Estimated by a model fitted to DFT

- niobium tetratelluride (110)/beryllium(0001) interface: ML-estimated r2SCAN+rVV10 ideal work of separation (W_sep) 0.53 J m-2
- tricalcium tungstate (001)/silver tetrafluoroaurate (100) interface: ML-estimated r2SCAN+rVV10 ideal work of separation (W_sep) 1.72 J m-2
- cerium(001) on top of dititanium nitride (110): ML-estimated r2SCAN+rVV10 (remark: this method has passed no lab check, and failed one on pairs that react) separation work 2.8 J m-2
- P-3m1 SrZn2As2(0001) on I-42d AgInSe2(101): ML-estimated r2SCAN+rVV10 ideal work of separation (W_sep) 0.58 J m-2
- P4/mmm Sr2Nb5O9(001) on Fm-3m SrS(100): ML-estimated r2SCAN+rVV10 (remark: this method failed a lab check: work of separation) ideal work of separation (W_sep) 1.79 J m-2
- ruthenium diboride (001)/trigonal silica(10-11) interface: ML-estimated r2SCAN+rVV10 (remark: this method failed a lab check: work of separation) ideal work of separation (W_sep) 2.14 J m-2
- zirconium disulfide (0001)/Ca3BN3(110) interface: ML-estimated r2SCAN+rVV10 ideal work of separation (W_sep) 0.67 J m-2
- SrHg(100)/diplatinum silicide (100) interface: ML-estimated r2SCAN+rVV10 ideal work of separation (W_sep) 2.55 J m-2
- titanium nickel tin (110)/lanthanum indate (100) interface: ML-estimated r2SCAN+rVV10 ideal work of separation (W_sep) 2.55 J m-2
- I4/mcm Hf2Si(211) on Pm-3m AuZn(110): ML-estimated r2SCAN+rVV10 ideal work of separation (W_sep) 3.04 J m-2
- silver indium oxide (01-12)/ThNiSn(100) interface: ML-estimated r2SCAN+rVV10 ideal work of separation (W_sep) 1.84 J m-2
- RbLuS2(0001)/thallium(I) oxide (0001) interface: ML-estimated r2SCAN+rVV10 ideal work of separation (W_sep) 0.25 J m-2
- titanium aluminide (101) on top of nickel monosilicide (111): ML-estimated r2SCAN+rVV10 (remark: this method has passed no lab check, and failed one on pairs that react) separation work 3.42 J m-2
- BaAu2O4(112)/indium antimonide (110) interface: ML-estimated r2SCAN+rVV10 ideal work of separation (W_sep) 2.16 J m-2
- AuZn(110)/copper(110) interface: ML-estimated r2SCAN+rVV10 ideal work of separation (W_sep) 2.92 J m-2
- thallium hexachloroplatinate (100)/boron arsenide (100) interface: ML-estimated r2SCAN+rVV10 ideal work of separation (W_sep) 0.59 J m-2